Estimated by a model fitted to DFT

## monoclinic HfO2 (P21/c), single Ni interstitial next to the In_Hf substitutional defect
ML-HSE06 results
remark: shallow levels aren't counted
(+1/0) level measured from the valence band maximum: 2.51 eV

## 4H-SiC, first-neighbour pair formed by substitutional Se on the Si site and N at a site normally held by C
surrogate HSE06 results
remark: shallow levels aren't counted
transition level above valence band (+2/+1): 0.91 eV

## α-Al2O3, Te occupying one O site next to the Cu interstitial
surrogate HSE06 results
remark: shallow levels aren't counted
+3/+2 level, VBM-referenced: 1.34 eV